Surrogate-model predictions

crystal & method & remark & W$_{sep}$ [J/m²] \\
\hline
cubic Li$_{2}$Te (110) covered by cubic BaNbO$_{3}$ (110) & ML-predicted r2SCAN+rVV10 & this method failed a lab check: work of separation & 0.9 \\
Pnnm Pd2B(010) on I-42m V3S(110) & ML-predicted r2SCAN+rVV10 & - & 2.8 \\